Estimates for ideal, clean interfaces

Within surrogate r2SCAN+rVV10, a WSi2 (001) [I4/mmm]/Lu (10-10) [P63/mmc] junction is found to have an interfacial work of separation of 3.57 J/m^2.

a TiRu (111) [Pm-3m]/KLaO2 (10-14) [R-3m] junction was studied in surrogate r2SCAN+rVV10 (remark: this method failed a lab check: work of separation), where its interfacial work of separation equals 1.57 J/m^2.

an InBi (001) [P4/nmm]/Co (0001) [P63/mmc] junction was studied in surrogate r2SCAN+rVV10, where its interfacial work of separation equals 1.19 J/m^2.

a RuSi (100) [P213]/AgI (100) [F-43m] junction was studied in surrogate r2SCAN+rVV10, where its interfacial work of separation equals 1.29 J/m^2.

P-62m TaN(10-10) on P4/nmm LaOCl(001) was studied in surrogate r2SCAN+rVV10 (remark: this method failed a lab check: work of separation), where its interfacial work of separation equals 0.76 J/m^2.

Within surrogate r2SCAN+rVV10, a Zr (0001) [P63/mmc]/NdMg2 (110) [Fd-3m] junction is found to have an interfacial work of separation of 2.4 J/m^2.

a RhSi (110) [P213]/NdPt2 (110) [Fd-3m] junction was studied in surrogate r2SCAN+rVV10, where its interfacial work of separation equals 3.15 J/m^2.

a Pd2B (101) [Pnnm]/Zr (10-10) [P63/mmc] junction was studied in surrogate r2SCAN+rVV10, where its interfacial work of separation equals 4.39 J/m^2.

a BeF2 (10-10) [P3121]/AlGaN2 (010) [Pmc21] [wurtzite (10-10)] junction was studied in surrogate r2SCAN+rVV10, where its interfacial work of separation equals 1.76 J/m^2.

a Ta (110) [Im-3m]/AgGaTe2 (110) [I-42d] junction was studied in surrogate r2SCAN+rVV10 (remark: this method failed a lab check: work of separation), where its interfacial work of separation equals 2.35 J/m^2.

a CrSi2 (10-10) [P6222]/RbSmO2 (10-14) [R-3m] junction was studied in surrogate r2SCAN+rVV10, where its interfacial work of separation equals 1.52 J/m^2.

a TmMg (100) [Pm-3m]/SiGe (110) [F-43m] junction was studied in surrogate r2SCAN+rVV10 (remark: this method failed a lab check: work of separation), where its interfacial work of separation equals 3.15 J/m^2.

Fm-3m Al(111) on Immm Ti3B4(001) was studied in surrogate r2SCAN+rVV10, where its interfacial work of separation equals 2.88 J/m^2.

Within surrogate r2SCAN+rVV10, a TaIr3 (111) [Pm-3m]/AlN (11-20) [P63mc] junction (remark: this method failed a lab check: work of separation) is found to have an interfacial work of separation of 2.92 J/m^2.

Within surrogate r2SCAN+rVV10, a GdSb (100) [Fm-3m]/Hf (10-10) [P63/mmc] junction is found to have an interfacial work of separation of 2.72 J/m^2.

a Pd3Sn (100) [Pm-3m]/ZrN (100) [Fm-3m] junction was studied in surrogate r2SCAN+rVV10, where its interfacial work of separation equals 2.86 J/m^2.

a ScSi (010) [Cmcm]/Cu2ZnGeTe4 (001) [I-4] junction was studied in surrogate r2SCAN+rVV10 (remark: this method failed a lab check: work of separation), where its interfacial work of separation equals 1.82 J/m^2.

Within surrogate r2SCAN+rVV10, a C (110) [Fd-3m]/Zn2SnO4 (010) [Imma] [spinel (110)] junction is found to have an interfacial work of separation of 2.67 J/m^2.

an In (001) [I4/mmm]/TaON (100) [P21/c] junction was studied in surrogate r2SCAN+rVV10 (remark: this method failed a lab check: work of separation), where its interfacial work of separation equals 0.73 J/m^2.

an Au (001)/MoB2 (01−12) stack was studied in surrogate r2SCAN+rVV10 (remark: this method has passed no lab check, and failed one on pairs that react), where its interfacial work of separation equals 2.95 J/m^2.

a La (111) [Fm-3m]/CoSi2 (111) [Fm-3m] junction was studied in surrogate r2SCAN+rVV10, where its interfacial work of separation equals 3.76 J/m^2.

Within surrogate r2SCAN+rVV10, an YMg (110) [Pm-3m]/Al2O3 (100) [C2/m] junction (remark: this method failed a lab check: work of separation) is found to have an interfacial work of separation of 0.72 J/m^2.

a LuPd (110) [Pm-3m]/WC (10-10) [P-6m2] junction was studied in surrogate r2SCAN+rVV10, where its interfacial work of separation equals 3.64 J/m^2.

Within surrogate r2SCAN+rVV10, a TaAs (103) [I41md]/Lu (10-10) [P63/mmc] junction is found to have an interfacial work of separation of 3.01 J/m^2.

a Ba (110)/ZrO2-terminated BaZrO3 (001) stack was studied in surrogate r2SCAN+rVV10 (remark: this method failed a lab check: a work of adhesion's change between two substrates), where its interfacial work of separation equals 1.25 J/m^2.

Within surrogate r2SCAN+rVV10, a PdSb2 (111) [Pa-3]/Ca5P3O12F (0001) [P63/m] junction (remark: this method failed a lab check: work of separation) is found to have an interfacial work of separation of 0.73 J/m^2.

a Ti3AlN (100) [Pm-3m]/RbLuSe2 (0001) [R-3m] junction was studied in surrogate r2SCAN+rVV10 (remark: this method failed a lab check: work of separation), where its interfacial work of separation equals 0.29 J/m^2.

P-3m1 Ag2F(10-10) on P-3m1 PdTe2(0001) was studied in surrogate r2SCAN+rVV10, where its interfacial work of separation equals 0.89 J/m^2.

Within surrogate r2SCAN+rVV10, an Au2O3 (110) [Fdd2]/Sr2NBr (10-14) [R-3m] junction is found to have an interfacial work of separation of 3.11 J/m^2.

Within surrogate r2SCAN+rVV10, a Cu2ZnGeS4 (110) [I-42m]/ZnS (110) [F-43m] junction is found to have an interfacial work of separation of 0.72 J/m^2.

Within surrogate r2SCAN+rVV10, Fm-3m Co(100) on Pca21 CoAsS(010) (remark: this method failed a lab check: work of separation) is found to have an interfacial work of separation of 2.48 J/m^2.

a LaRh (010) [Cmcm]/Pt3Ge2 (100) [Pnma] junction was studied in surrogate r2SCAN+rVV10, where its interfacial work of separation equals 2.88 J/m^2.